Estimates, from a fitted model

In addition, the ML-estimated stiffness coefficient C12 of Ba2NiF6 is 33 GPa.